ScSi3N5 (space group Pbca), V(N) by ML-r2SCAN with HSE06 band edges (remark: further charges may be stable) -> (+1/0) thermodynamic transition level above the valence band edge 3.4 eV
non-crystalline HfO2-P2O5-TiO2 (28.7 mol% TiO2 and 14.9 mol% P2O5, balance HfO2) by ML-DFT (r2SCAN) (remark: a learned potential made the glass) -> dielectric constant κ (static) 14
non-crystalline Ge27Si9Te64 by ML-DFT (r2SCAN) (remark: a learned potential made the glass) -> dielectric constant κ (static) 21
AgInSnS4 (space group I-4) by ML-r2SCAN and r2SCAN+rVV10 -> high-frequency dielectric constant 6.0
Ca4PI5 (space group C2/m) by ML-DFT (r2SCAN) -> ion-clamped dielectric constant (r²SCAN) 4.1
Y2Si2O7 (space group P21/c), Y vacancy hopping, ion charge: 3, path: the easiest by ML-r2SCAN on a learned potential's paths -> barrier height for migration 1.7 eV
CsKSnO3 (space group Cmcm), Sr(K) by an ML model of the study of a defect (r2SCAN, against HSE06's band edges, with one trapped carrier's self-interaction removed) (remark: further charges may be stable) -> defect formation energy (DFE) with E_F at the center of the band gap, under defect-favoring growth conditions -0.7 eV
Ca3Zr2Si2 (space group P4/nmm) by ML-DFT (r2SCAN) -> predicted band gap 0.0 eV
Fe (space group Im-3m), S as a dilute alloying solute by ML-DFT (r2SCAN) -> heat of solution ΔH_sol from the pure element 0.6 eV
Pt(001)/V-terminated V2AlC(0001) by ML-r2SCAN+rVV10 (remark: this method failed a lab check) -> work of separation 6.3 J m⁻²
BeTe(110) with a CrB overlayer by ML-DFT (r2SCAN) -> specific interfacial energy 2.5 J m⁻²
Zr4Bi3 (space group I-43d), (211) surface by ML-r2SCAN+rVV10 -> workfunction 3.7 eV
PdSiTe3 (space group R-3) by ML-r2SCAN+rVV10 -> effective mass of electrons 0.4 m_0
Rh3MnCo4Ge4 (space group Pm) by ML-DFT (r2SCAN) -> modulus of rigidity 62 GPa
Cu(111)/Bi2O3(−101) by ML-r2SCAN+rVV10 (remark: this method failed a lab check) -> work of separation 0.8 J m⁻²
Zn6AgAu (space group Pm-3) by ML-DFT (r2SCAN) -> ΔH_f -0.1 eV atom⁻¹
Hf4Ta3In4AsO24 (space group P-31c) by ML-DFT (r2SCAN) -> static k value 30
CuScFeO4 (space group Imma) by ML-DFT (r2SCAN) (remark: without LO-TO splitting) -> highest Γ-point phonon frequency 654 cm-1
K2C2O4 (space group P21/c), (11-3) surface plane by ML-r2SCAN+rVV10 -> IP 5.2 eV
W3B2 (space group Cmmm), (101) surface plane by ML-DFT (r2SCAN) -> workfunction 4.8 eV
Y3IrTe2 (space group P-3m1), (10-13) surface by ML-DFT (r2SCAN) -> workfunction 3.3 eV
BiAlxSc1−xO3 (x = 0.75)–KNbO3 heterointerface (substrate: SrTiO3(001)) by an ML model of a dielectric-dependent hybrid + SOC (remark: this method failed a lab check) -> CBO (second layer − the first layer) -0.7 eV
Si1−xGex (x = 0.9375)–InxGa1−xP (x = 0.25) heterointerface (substrate: GaSb(001)) by ML-HSE06 + SOC (remark: this method failed a lab check) -> CBO (second layer − the first layer) 0.4 eV
Hf2GePt3O12 (space group F-43m) by ML-hybrid DFT (HSE06) -> high-frequency dielectric constant 5.3
C7H14N2O4 (space group P-1) by ML-DFT (r2SCAN) (remark: without LO-TO splitting) -> highest Γ-point phonon frequency 3370 cm-1
Mn2CoPtN (space group P4/mmm) by ML-DFT (r2SCAN) -> ρ(300 K) 29 μΩ-cm
La8InAl7O24 (space group Pm-3m) by ML-DFT (r2SCAN) -> effective mass of electrons 0.7 m_0
U2OsC2 (space group I4/mmm), (116) surface plane by ML-DFT (r2SCAN) -> oxygen adsorption energy calculated with the r²SCAN functional -2.2 eV
1L-ZrNCl in contact with PdTe2 by ML-r2SCAN+rVV10 with HSE06 band edges (remark: this method failed a lab check) -> φ_Bn 0.3 eV
CsAgBeCl4 (space group P-1) by ML-HSEsol (remark: without LO-TO splitting) -> highest Γ-point phonon frequency 597 cm-1
Si(100) with a Pd3P overlayer by ML-DFT (r2SCAN) -> specific interfacial energy 0.1 J m⁻²
Bi6Cu5O12 (space group P-1) by ML-DFT (r2SCAN) -> ion-clamped dielectric constant (r²SCAN) 6.9